{"formula": "Y3In6Ir2Rh4", "sg": "P1", "xc": "ML-r2SCAN", "ħω_p [eV]": 3.09}